Co2NiSc in P4/mmm, tetragonal was studied in ML-r2SCAN meta-GGA, where its ε′(633 nm) equals 1.5. Within ML-r2SCAN meta-GGA, BiPd9Zr2 in P4/mmm, tetragonal is found to have an ε′(633 nm) of 11.0. Ni14Mn2Ti7B43 in P6/mmm, hexagonal was studied in ML-r2SCAN meta-GGA, where its ε′(633 nm) equals 2.6. ordered CaNiGe0.5Si0.5 in Cm, monoclinic was studied in ML-r2SCAN meta-GGA, where its ε′(633 nm) equals -1.2. Within ML-r2SCAN meta-GGA, MoNi8 in I4/mmm, tetragonal is found to have an ε′(633 nm) of -13.1. AuPt4Pd2Cu6Co8 in P4/mmm, tetragonal was studied in ML-r2SCAN meta-GGA, where its ε′(633 nm) equals -11.5. AlSc6Y12 in Im-3, cubic was studied in ML-r2SCAN meta-GGA, where its ε′(633 nm) equals -3.6. Within ML-r2SCAN meta-GGA, Zr2B3Ga5 in Ibam, orthorhombic is found to have an ε′(633 nm) of 3.1.